ML-r2SCAN predicts that Ta3B4 (Immm) has a ħω_p of 6.17 eV.

ML-r2SCAN predicts that NiCoLa2 (I4_1md) has a ħω_p of 2.48 eV.

ML-r2SCAN gives SnAl5Ba7 (Imm2) a ħω_p of 1.37 eV.

ML-r2SCAN gives Pd4SbAs (C2/c) a ħω_p of 4.05 eV.

ML-r2SCAN predicts that GaIn6La2 (P-3m1) has a ħω_p of 4.01 eV.

ML-r2SCAN gives Pt6GaFe (P4/mmm) a ħω_p of 4.24 eV.

ML-r2SCAN gives SnMnGe (F-43m) a ħω_p of 5.28 eV.

ML-r2SCAN gives Zr2SiSe (P6_3/mmc) a ħω_p of 2.82 eV.